These calculated values have been blurred a little, so none is exact.

The approximate HSE06 functional places the binding energy (positive if they attract) (between neutral defects) for a nearest-neighbor Sc_{Ga}–Cd_{Ga} pair in wurtzite GaN at about -0.3 eV.
For the transition level above valence band (-1/-3) for a nearest-neighbor H_{i}–V_{O} pair in wurtzite BeO (P63mc, #186), the approximate r2SCAN value is about 7.7 eV.
Note on a vertical WTeSe/Bi2Se3 heterostructure of monolayers (remark: unreliable, as it has next to no gap): electron barrier from the lower sheet into the upper with approximate r2SCAN+rVV10 with HSE06 band edges is 1.48 eV.
Within approximate r2SCAN+rVV10, the work of separation for NiAl(110) [Pm-3m] on NiSi2(110) [Fm-3m] comes to 3.0 J/m².
